Fm-3m ErSb(100) on Cm AlGa3N4(010) [wurtzite (11-20)]
functional: ML-r2SCAN+rVV10 with HSE06 band edges
remark: this method failed a lab check; 4f levels left out
electron barrier: 1.31 eV

hexagonal Cd(10-11) on top of hexagonal GaN(0001)A, fit 2
functional: ML-r2SCAN+rVV10 with HSE06 band edges
remark: this method failed a lab check
electron barrier: 0.88 eV

C15 PrMg2(100) on top of trigonal BaMg2P2(0001)
functional: ML-r2SCAN+rVV10 with HSE06 band edges
remark: this method failed a lab check; 4f levels left out
electron barrier: 0.21 eV

body-centered tetragonal In(110) on top of tetragonal BaMoO4(001)
functional: ML-r2SCAN+rVV10 with HSE06 band edges
remark: this method failed a lab check
electron barrier: 1.00 eV

monoclinic MoO2(10-1) on top of tetragonal AlInAs2(100) [zincblende (110)]
functional: ML-r2SCAN+rVV10 with HSE06 band edges
remark: this method failed a lab check
electron barrier: 0.88 eV

Fm-3m Rh(100) on Pmc21 InGaN2(100) [wurtzite (11-20)]
functional: ML-r2SCAN+rVV10 with HSE06 band edges
remark: this method failed a lab check
electron barrier: 0.16 eV

cubic Ca(111) on top of tetragonal ZnSnAs2(110)
functional: ML-r2SCAN+rVV10 with HSE06 band edges
remark: this method failed a lab check
electron barrier: -0.02 eV

fcc Ni(110) on top of tetragonal CdZnTe2(100) [zincblende (110)]
functional: ML-r2SCAN+rVV10 with HSE06 band edges
remark: this method failed a lab check
electron barrier: 0.59 eV